## amorphous W-Pb-La-O (cation ratio W:Pb:La = 71:21:8)
ML-r2SCAN with HSE06's shift results
remark: a learned potential made the glass; this method failed a lab check
estimated optical band gap Eg from the Tauc plot: 4.07 eV

## Y6GaAl2 (Immm), neutral Al vacancy, Al-rich
ML-r2SCAN results
formation energy: 1.78 eV

## amorphous Ta-Ga-Ge-Zr-O (cation ratio Ta:Ga:Ge:Zr = 40:30:18:12)
ML-r2SCAN results
remark: a learned potential made the glass
low-frequency dielectric constant: 13.6

## amorphous TiTe7Se2
ML-r2SCAN with HSE06's shift results
remark: a learned potential made the glass; this method failed a lab check
estimated optical band gap Eg from the Tauc plot: 0.67 eV

## HOY(201) (P4/nmm, No. 129), from the bulk band edges
ML-r2SCAN results
VBM depth below vacuum: 5.20 eV

## ScPt(110) on top of 4H SiC(0001)B, coincidence cell 2
ML-r2SCAN+rVV10 results
remark: this method failed a lab check
work of separation W_sep: 3.41 J m⁻²

## LaRh15 (P-6m2, No. 187)
ML-r2SCAN results
bulk elastic modulus: 228 GPa

## AlLiSeTe (I2_12_12_1, No. 24)
ML-GW (G0W0@r2SCAN) results
estimated energy gap: 4.09 eV

## GaS5SnTa (P1, No. 1)
ML-r2SCAN+rVV10 results
shear modulus: 18.2 GPa

## PbGe2O6 (C2/m)
ML-r2SCAN+U results
shear modulus: 83 GPa

## BaGeNiSr (R3m, No. 160)
ML-r2SCAN results
electron-phonon resistivity at 300 K: 52 micro-ohm cm

## O6Pt3Zn (Cmmm, No. 65), N atom occupying an O lattice site
ML-r2SCAN with HSE06 band edges results
remark: further charges may be stable
trap level Et − Ev (−1/0): 0.26 eV

## La2SiO5 (P21/c), neutral La vacancy, La-rich
ML-r2SCAN results
formation energy: 13.46 eV

## BaSeF6 (Fdd2)
ML-HSE06 results
electronic contribution to the dielectric constant: 2.30

## BiCl6Li2Tl (Fm-3m, No. 225)
ML-r2SCAN+rVV10 results
hole effective mass mh*: 0.98 m_0

## AlO3Si(0001) (P-31m, No. 162), from the bulk band edges
ML-r2SCAN results
VBM depth below vacuum: 6.56 eV